Machine-learning estimates, not calculations

crystal; method; remark; work of separation W_sep [J/m2]
MAX-phase Zr2InN (0001)/cubic ZrN (100); ML-estimated r2SCAN+rVV10; -; 2.39
cubic CoSi (110)/orthorhombic Ni3B (011); ML-estimated r2SCAN+rVV10; -; 4.13
rock-salt HgPo (100)/cubic TiW (110) [bcc (110)]; ML-estimated r2SCAN+rVV10; -; 2.61
cubic RhSi (100)/cubic MgAu (110); ML-estimated r2SCAN+rVV10; -; 2.2
cubic HfN (100)/tetragonal Ba2ZnN2 (001); ML-estimated r2SCAN+rVV10; this method failed a lab check: work of separation; 1.39
cubic LaCd (110)/tetragonal LaOF (100); ML-estimated r2SCAN+rVV10; this method failed a lab check: work of separation; 1.59
hexagonal CuS (0001)/triclinic Te3SeO8 (001); ML-estimated r2SCAN+rVV10; this method failed a lab check: work of separation; 0.49
CuAu (101) on top of Mo2B (101) (CuAl2 type); ML-estimated r2SCAN+rVV10; this method has passed no lab check, and failed one on pairs that react; 3.41
Pbam Y4C5(110) on Pm-3m HfRu(110); ML-estimated r2SCAN+rVV10; -; 2.67
Rh (111) on top of Hf-ended HfB2 (0001) (aluminium diboride type); ML-estimated r2SCAN+rVV10; this method has passed no lab check, and failed one on pairs that react; 6.13
Pnma Cr3C(011) on Pnma YScO3(100); ML-estimated r2SCAN+rVV10; this method failed a lab check: work of separation; 2.51
cubic Fe (100)/cubic TaIr3 (111); ML-estimated r2SCAN+rVV10; -; 4.61
trigonal BeF2 (01-11)/tetragonal HgCdTe2 (100) [zincblende (110)]; ML-estimated r2SCAN+rVV10; -; 0.57
Rh (111) on top of Ni2Si (101) (Co2Si type); ML-estimated r2SCAN+rVV10; this method has passed no lab check, and failed one on pairs that react; 4.69
hexagonal Tm (10-10)/PbFCl-type LaSF (001); ML-estimated r2SCAN+rVV10; this method failed a lab check: work of separation; 1.77
I41md NbAs(101) on P-3m1 MgBe2N2(0001); ML-estimated r2SCAN+rVV10; this method failed a lab check: work of separation; 0.55
hexagonal NbN (10-10)/AlB2-type YbSi2 (11-20); ML-estimated r2SCAN+rVV10; -; 1.91
orthorhombic PbCl2 (001)/tetragonal LaCuOSe (100); ML-estimated r2SCAN+rVV10; -; 0.66
Pnma SrZrO3(010) on P-4m2 Ga2AsP(100) [zincblende (110)]; ML-estimated r2SCAN+rVV10; -; 1.02
R-3c Zr3O(0001) on Pm-3m Ni3Ge(111); ML-estimated r2SCAN+rVV10; -; 4.41
Nb (110) on top of MgGa2O4 (001) (spinel type); ML-estimated r2SCAN+rVV10; this method failed a lab check: a work of adhesion's change between two substrates; 1.61
cubic TiN (100)/cubic YZn (110); ML-estimated r2SCAN+rVV10; -; 2.01
I41/amd Sn(101) on Fd-3m LaNi2(111); ML-estimated r2SCAN+rVV10; -; 2.48
cubic SrO (100)/orthorhombic AgCu2PS4 (010); ML-estimated r2SCAN+rVV10; -; 0.43
Pnma ThSe2(100) on P4/nmm NaMgAs(001); ML-estimated r2SCAN+rVV10; -; 0.35
cubic MgSe (100)/cubic LaAlO3 (100); ML-estimated r2SCAN+rVV10; -; 0.96
hexagonal Ti2AlC (0001)/perovskite NdGaO3 (110); ML-estimated r2SCAN+rVV10; this method failed a lab check: work of separation; 3.32
L12 NbIr3 (111)/hexagonal TaB2 (0001); ML-estimated r2SCAN+rVV10; -; 5.78
hexagonal Tc (0001)/monoclinic ZnV2O6 (001); ML-estimated r2SCAN+rVV10; this method failed a lab check: work of separation; 1.78
cubic YP (100)/trigonal CaI2 (0001); ML-estimated r2SCAN+rVV10; this method failed a lab check: work of separation; 0.26
cubic CoGa (110)/cubic FeCo (110); ML-estimated r2SCAN+rVV10; -; 4.47
Ca (001) on top of MgO (001) (rock salt type); ML-estimated r2SCAN+rVV10; this method failed a lab check: a work of adhesion's change between two substrates; 0.3